All values below are estimates from a machine-learned model of what the named method would give, not calculations or measurements. Some random noise has been added.

Estimated HSE06 predicts the complex binding energy (sum of the two neutral formation energies minus that of the neutral pair) for the 1NN complex of an extra Ni atom between lattice sites with Ba at a site normally held by Si in 3C-SiC to be 2.0 eV.
If you need the pair binding energy (neutral charge states, negative if unbound) for interstitial Ta as a nearest neighbour of a single C atom replacing As in zinc-blende BAs, estimated HSE06 gives 2.2 eV.
Estimated HSE06 | interstitial Nb and interstitial Mo side by side in bulk hexagonal BN (remark: all defects neutral) | defect-defect binding energy | 2.0 eV
Here the neutral-pair binding energy for the nearest-neighbour pair of the Cl interstitial and Se at a site normally held by O in wurtzite ZnO is given by estimated HSE06 as 0.1 eV.
If estimated HSE06 is used for AlN (P63mc) containing the Al_i defect and C at a site normally held by N as nearest neighbours, the resulting neutral complex binding energy is about 5.0 eV.
The table lists the estimated HSE06 binding energy (separated minus paired, all defects neutral) for the nearest-neighbour configuration of a single Se atom replacing Sb and P substituting for Sb in GaSb as 0.1 eV.
Method: estimated HSE06; property: binding energy (drop in energy from two distant neutral defects to one neutral pair); structure: As on the Sn sublattice paired with the F interstitial at nearest-neighbour distance in rutile SnO2; value: 2.9 eV.
Using estimated HSE06, we find that the pair binding energy (energy of the isolated neutral defects minus that of the neutral pair) for β-Si3N4 containing the S_i defect and one Sb atom in place of a host N atom as nearest neighbours is about 2.4 eV.
Density functional theory with estimated HSE06 puts the pairing energy (isolated neutral defects minus neutral pair, positive if bound) for a defect pair in rock-salt MgO with a single Ni atom replacing Mg next to substitutional S on the O site at 0.9 eV.
The estimated HSE06 data give the neutral binding energy (referenced to the two isolated neutral defects, positive if pairing is favoured) for an extra Cu atom between lattice sites and an interstitial Sc atom side by side in C (Fd-3m) as about 4.5 eV.
Estimated HSE06 predicts the neutral complex binding energy for a single Zn interstitial adjacent to Cr at an interstitial site in rutile TiO2 to be about -0.4 eV.
In estimated HSE06, the pairwise binding energy associated with the first-neighbour pair formed by As occupying one N site and interstitial Au in cubic BN (remark: all defects neutral) is 1.12 eV.
Applied to the nearest-neighbour pair of the N_O substitutional defect and a single Cl atom replacing O in SnO (P4/nmm), estimated HSE06 gives the neutral complex binding energy as 1.3 eV.
Question: For one B atom in place of a host Al atom with substitutional Pt on the Al site as its nearest neighbour in α-Al2O3, what is the binding energy (cost of moving the two defects far apart, all species neutral) in estimated HSE06? Answer: 1.16 eV.
Modelling a defect pair in zinc-blende CdTe with an extra Cl atom between lattice sites next to a single Be atom replacing Cd with estimated HSE06, one finds that the association energy (energy released on pairing, with all species neutral) is about 0.5 eV.
Modelling a single Li interstitial in the first coordination shell of one Cl atom in an interstitial position in Sc2O3 (Ia-3) with estimated HSE06, one finds that the binding energy (separated minus paired, all defects neutral) is about 4.5 eV.
